Estimates, from a fitted model

# ML-estimated static dielectric constant
Mg₃MoS₂Co₃O₁₄ | 8
Ca₄LaAl₃O₁₀ (Cm) | 14
PbTi₀.₆₆Hf₀.₃₄O₃ | 290
MgSbO₃ | 13
PbTi₀.₂₄Hf₀.₇₆O₃ | 130
CuTi₂MnO₆ (P4mm) | 32
AgTaO2(SeO3) (Pbcm) | 26
EuBe2As2 | 14
BaCa(MoO4)2 | 10
TbMnTaO₆ | 23
Sr₆SiB₂Sb₆O₂₆ | 13
Mg₂Bi₂O₅ | 24
BaLaCs₄O₈ | 12
AgLaMoWO₈ | 14
NaScV₂P₂O₁₂ | 10
Ba₅As₂Ta₂O₁₅ | 16
ZnCd2Si2O7 | 9
Na₂CaTiO₄ | 12
TmSbO₄ | 14
CeRhPO₆ | 11
Ca₂NbLaO₆ | 31
Nd₂Ta₂Co₂Ge₃O₁₆ | 17
LiMg₀.₃Zn₀.₇PO₄ | 7.3
BOF | 3.7